* Ca3Sn2P4 (space group P21/c), P-site vacancy (V_P): ML-r2SCAN with HSE06 band edges (remark: further charges may be stable) transition level ε(+/0) measured from the VBM 1.3 eV
* ZrTiO4 (space group P2/c), Co-on-Zr substitution (Co_Zr): ML-DD-RSH-CAM (remark: further charges may be stable) transition level ε(+/0) measured from the VBM 0.8 eV
* chalcopyrite LiAlTe2, Ti-on-Al substitution (Ti_Al): ML-DD-RSH-CAM (remark: further charges may be stable) transition level ε(+/0) measured from the VBM 0.6 eV
* Ba3Al2As4 (space group C2/c), La-on-Ba substitution (La_Ba): ML-r2SCAN+rVV10 with HSE06 band edges (remark: further charges may be stable) transition level ε(+/0) measured from the VBM 1.6 eV
* Bi2Si3O9 (space group P63/m), P-on-Si substitution (P_Si): ML-r2SCAN with HSE06 band edges (remark: further charges may be stable) transition level ε(+/0) measured from the VBM 4.1 eV
* Ga2Si2O7 (space group P21/c), Fe-on-Ga substitution (Fe_Ga): ML-HSE (remark: further charges may be stable) transition level ε(+/0) measured from the VBM 0.7 eV
* MgZn2N2 (space group P-3m1), interstitial H atom (H_i): ML-DD-RSH-CAM (remark: further charges may be stable) transition level ε(+/0) measured from the VBM 1.6 eV
* Y2Zr2O7 (space group Cm), Y self-interstitial (Y_i): ML-r2SCAN with HSE06 band edges (remark: further charges may be stable) transition level ε(+/0) measured from the VBM 4.9 eV